About these data: all values are estimated by a machine-learned model of the named method and are neither calculated nor measured. Some random noise has been added.

We consider sinoite-structured Si₂N₂O(110) covered first with Cl at a coverage of 1/2 ML and then with Co(0001) (remark: this method failed its lab check), for which the ML-r2SCAN+rVV10 separation energy per unit area (after relaxation, impurity kept on the side that minimizes the energy) is 0.5 J/m^2.
ML-r2SCAN+rVV10 | Ag(111) bonded to C40-structured VSi₂(112̄1) with S impurities at 3.8e14 cm⁻² in between (remark: this method has passed no lab check, and failed one on pairs that react) | work of adhesion (energy per area to part the interface into relaxed surfaces, leaving the impurity where the energy is lower) | 0.75 J/m^2
This section concerns the Sc(0001)/TaN-ended TaN(0001) (ε-TaN type) interface with 1.3e15 Cl atoms per square centimetre (remark: this method has passed no lab check, and failed one on pairs that react), whose relaxed separation work (lower of the values for leaving the impurity on the film or on the substrate) in ML-r2SCAN+rVV10 is about 0.6 J/m^2.
For the interface between Ir(111) and rock salt-structured VN(001) containing 9.8 Mn atoms per square nanometre (remark: this method has passed no lab check, and failed one on pairs that react), we find the ML-r2SCAN+rVV10 relaxed separation energy per unit area to be 4.4 J/m^2.
We consider the Pt(111)/ZrO₂(210) (polar orthorhombic hafnia type) stack with 8.6 atoms/nm² of O between the layers (remark: not checked against measurements), for which the ML-r2SCAN interfacial work of separation (both surfaces relaxed, impurity retained by the one that binds it more strongly) is 0.6 J/m^2.
Note that the ML-r2SCAN+rVV10 work of separation (relaxed separated slabs minus the joined interface, per unit area, with the impurity on its preferred side) for the NiAl(110)/FeB-structured ZrSi(111) interface after the addition of 0.56 ML of Zr (remark: this method has passed no lab check, and failed one on pairs that react) is 3.2 J/m^2.
The work of separation for Rh(111) bonded to delafossite-structured PtCoO₂(011̄2) with a sheet density of 8.7e14 B atoms per cm² in between (remark: not checked against measurements), according to ML-r2SCAN, is 2.7 J/m^2.
At the ML-r2SCAN level, the interfacial work of separation for the interface between RuAl(110) and MnP-structured NiGe(011) containing 4.9e14 B atoms per square centimetre (remark: not checked against measurements) is 2.5 J/m^2.
The entry for Cr(110)/FeB-structured TiB(101) with S impurities at 2.9e14 cm⁻² between film and substrate (remark: not checked against measurements) records the ML-r2SCAN relaxed separation work as about 2.14 J/m^2.
Turning to Rh(001) bonded to HfO₂(1̄11) (baddeleyite type) with F at 6.9 atoms per nm² in between (remark: not checked against measurements), the ML-r2SCAN relaxed work of separation (impurity left on the energetically preferred surface) amounts to 1.4 J/m^2.
With the ML-r2SCAN functional, the impurity-modified work of separation for the Cu(111)/zircon-structured HfSiO₄(101) junction incorporating 1.4e15 H atoms per square centimetre (remark: not checked against measurements) works out to about 0.2 J/m^2.
Within the ML-r2SCAN approximation, the work of separation (relaxed separated slabs minus the joined interface, per unit area, with the impurity on its preferred side) for the W(110)/fluorite-structured CaF₂(111) interface with N at 0.27 monolayer coverage (remark: not checked against measurements) takes the value 0.26 J/m^2.
At the ML-r2SCAN level, the work of separation (relaxed, with the impurity staying on whichever surface gives the lower energy) for RuAl(110) on ζ-Fe2N-structured Mo₂C(111) with Mg impurities at 1.1e15 cm⁻² where the two meet (remark: not checked against measurements) is about 2.3 J/m^2.
Note on NiAl(110) on rhenium diboride-structured ReB₂(101̄0) with 4.6 atoms/nm² of O between them (remark: this method has passed no lab check, and failed one on pairs that react): relaxed adhesion energy (work per area to split the interface, minimized over which surface keeps the impurity) with ML-r2SCAN+rVV10 is 2.7 J/m^2.
We report the ML-r2SCAN+rVV10 relaxed separation work for an overlayer of Al(111) on TiSi₂(010) (C49 type) with 1.0e15 atoms/cm² of N at the buried interface (remark: this method has passed no lab check, and failed one on pairs that react) as 1.3 J/m^2.
For the Pd(001)/X2 oxyorthosilicate-structured Y₂SiO₅(1̄11) stack with 13.2 atoms/nm² of Mn between the layers (remark: this method failed a lab check: a work of adhesion's change between two substrates), the relaxed work of separation (impurity left on the energetically preferred surface) expected from ML-r2SCAN+rVV10 is 1.9 J/m^2.
